Tc3Ru on an a-HfO2 substrate, with 4.5 interfacial O atoms per nm²
functional: ML-DFT-r2SCAN
remark: a learned potential made the glass; this method failed a lab check
eWF: 4.64 eV

crystalline PtVN2 on an a-HfO2 substrate, with 2 interfacial O atoms per nm²
functional: ML-DFT-r2SCAN
remark: a learned potential made the glass; this method failed a lab check
eWF: 4.80 eV

AgW on an a-SiO2 substrate
functional: ML-DFT-r2SCAN
remark: a learned potential made the glass; this method failed a lab check
eWF: 3.88 eV

crystalline Hf3VN4 on an a-HfSiO4 substrate, with 4.5 interfacial O atoms per nm²
functional: ML-DFT-r2SCAN
remark: a learned potential made the glass; this method failed a lab check
eWF: 4.47 eV

crystalline Ta3CdN4 on an a-HfO2 substrate, with 7 interfacial O atoms per nm²
functional: ML-DFT-r2SCAN
remark: a learned potential made the glass; this method failed a lab check
eWF: 5.00 eV

AlAu on an a-HfSiO4 substrate, with 2 interfacial O atoms per nm²
functional: ML-DFT-r2SCAN
remark: a learned potential made the glass; this method failed a lab check
eWF: 4.27 eV

Ga3Ru on an a-HfO2 substrate, with 7 interfacial O atoms per nm²
functional: ML-DFT-r2SCAN
remark: a learned potential made the glass; this method failed a lab check
eWF: 4.42 eV

crystalline MgV on an a-HfO2 substrate, with 4.5 interfacial O atoms per nm²
functional: ML-DFT-r2SCAN
remark: a learned potential made the glass; this method failed a lab check
eWF: 3.44 eV

Zr3Si on amorphous Al2O3
functional: ML-DFT-r2SCAN
remark: a learned potential made the glass; this method failed a lab check
eWF: 3.67 eV

Ru3Tl on an a-Al2O3 substrate, with 2 interfacial O atoms per nm²
functional: ML-DFT-r2SCAN
remark: a learned potential made the glass; this method failed a lab check
eWF: 4.74 eV

crystalline Ru3Al on amorphous Al2O3 with 7 O/nm² between them
functional: ML-DFT-r2SCAN
remark: a learned potential made the glass; this method failed a lab check
eWF: 5.30 eV

Ru3Co on an a-HfO2 substrate
functional: ML-DFT-r2SCAN
remark: a learned potential made the glass; this method failed a lab check
eWF: 4.40 eV

Cu3Mo on an a-ZrO2 substrate
functional: ML-DFT-r2SCAN
remark: a learned potential made the glass; this method failed a lab check
eWF: 4.04 eV

crystalline Nb3Hf on an a-Al2O3 substrate
functional: ML-DFT-r2SCAN
remark: a learned potential made the glass; this method failed a lab check
eWF: 3.80 eV

Bi3Ru on an a-ZrO2 substrate, with 2 interfacial O atoms per nm²
functional: ML-DFT-r2SCAN
remark: a learned potential made the glass; this method failed a lab check
eWF: 4.54 eV

crystalline W3HfN4 on an a-HfSiO4 substrate
functional: ML-DFT-r2SCAN
remark: a learned potential made the glass; this method failed a lab check
eWF: 4.80 eV